Machine-learning estimates, not calculations

ML-predicted r2SCAN+rVV10 run on I4/m Nb5Te4(110)/Fm-3m TiN(100) finished: work of separation = 0.76 J/m²
ML-predicted r2SCAN+rVV10 run on Pm-3m CoGa(111) on C2/m MnPS3(001) (remark: this method failed a lab check: work of separation) finished: work of separation = 1.43 J/m²
ML-predicted r2SCAN+rVV10 run on R-3m RbNdS2(0001) on P63/mmc SrAgP(10-12) finished: work of separation = 0.34 J/m²
ML-predicted r2SCAN+rVV10 run on Im-3m K(110) on R-3m Sb(0001) finished: work of separation = 0.66 J/m²
ML-predicted r2SCAN+rVV10 run on P42/mnm RuO2(110)/P4/mbm Mo3B2(100) finished: work of separation = 4.32 J/m²
ML-predicted r2SCAN+rVV10 run on P42/mnm FeF2(101)/Ibam SiSe2(100) finished: work of separation = 0.22 J/m²
ML-predicted r2SCAN+rVV10 run on P6/mmm TiB2(10-11)/F-43m InAs(111)A (remark: this method failed a lab check: work of separation) finished: work of separation = 1.47 J/m²
ML-predicted r2SCAN+rVV10 run on P63/mmc Ti3Al(0001)/Pm-3m TaIr3(111) finished: work of separation = 5.82 J/m²
ML-predicted r2SCAN+rVV10 run on Pm-3m ZrRh3(111) on I4/mcm Ni2B(110) finished: work of separation = 4.3 J/m²
ML-predicted r2SCAN+rVV10 run on I41/amd Sn(110) on P-3m1 TiTe2(0001) finished: work of separation = 0.53 J/m²
ML-predicted r2SCAN+rVV10 run on P63/mmc NiAs(10-11)/F-43m AlSb(110) (remark: this method failed a lab check: work of separation) finished: work of separation = 1.34 J/m²
ML-predicted r2SCAN+rVV10 run on P21/c SrNb2O6(010)/R-3c LaAlO3(10-14) finished: work of separation = 1.94 J/m²